Surrogate-model predictions

We ran surrogate HSE06 on a Na atom occupying a Hf site paired with a S atom occupying an O site in monoclinic HfO2 (remark: shallow levels aren't counted) and found that its E(+5/+3) − E_VBM is 1.15 eV.